compound & space group & method & remark & highest Γ-point phonon frequency [cm-1] \\
\hline
CaLaCrTiO6 & Cm & ML-r²SCAN & without LO-TO splitting & 776 \\